Task: estimate the ML-r2SCAN with HSE06 band edges result for 3C-SiC(001) covered by Sc₅Si₃ (remark: this method failed a lab check).
Answer: Schottky barrier to the conduction band 0.25 eV

Q: What does ML-r2SCAN with HSE06 band edges give for a substitutional Nb impurity at the Hf site in MgHf₂O₅ [#63] (remark: further charges may be stable)?
A: The (0/-) defect level above the top of the valence band is 5.18 eV.

Task: estimate the ML-r2SCAN+rVV10 result for KMg₂Cd₂As₃ (011̄8) [#166].
Answer: ionisation energy 3.98 eV

Q: What does ML-r2SCAN+rVV10 with HSE06 band edges give for Cu(001) on SiO2(0001) (quartz structure)?
A: The Schottky barrier to the conduction band is 2.31 eV.

Q: What does ML-HSE06 give for Li3Yb3Y5In3Bi3 [P2]?
A: The estimated bandgap is 0.06 eV.

Task: estimate the ML-r2SCAN result for the (211) surface of Au3Cd2In [P4/m].
Answer: surface formation energy 0.63 J m-2

Task: estimate the ML-r2SCAN result for Na₂NdDyS₄ [#26].
Answer: effective hole mass 1.08 m_e

Q: What does ML-r2SCAN give for a dilute Ag solute in Ca [Im-3m]?
A: The enthalpy of solution from the pure element is 0.12 eV.

Task: estimate the ML-r2SCAN result for Li₆Mg₃CrGe₂O₁₂ [#1].
Answer: ΔH_f -2.35 eV per atom

Task: estimate the ML-r2SCAN+rVV10 with HSE06 band edges result for a film of rhodium(100) (Fm3̄m) on cuprous oxide (110) (Pn3̄m) (remark: this method failed a lab check).
Answer: Schottky barrier to the conduction band 1.03 eV

Q: What does ML-r2SCAN give for In₂Al₃O₆N [#186] (temperature: 300)?
A: The Tr(κ_L)/3 of the isotopically pure material at 300 K (BTE, r2SCAN functional) is 23.9 W m-1 K-1.

Task: estimate the ML-r2SCAN+U result for Nb₃V₃Ni₂O₁₆ [#36].
Answer: estimated bandgap 1.00 eV